Estimates for ideal, clean interfaces

compound  theory  remark  work of separation [J/m²]
Co(100) (Fm-3m) grown on MnPt(101) (P4/mmm)  ML-estimated r2SCAN+rVV10  -  4.07
La(111) coating on CrB-type NbB(111)  ML-estimated r2SCAN+rVV10  this method has passed no lab check, and failed one on pairs that react  2.97